Properties predicted by machine learning (not first-principles results):

compound	symmetry	case	functional	percentage contribution of tunneling to thermal conductivity
trigonal Sr₇Bi₂S₁₀	P-3, #147	T = 300 K	ML-r2SCAN+rVV10	15.5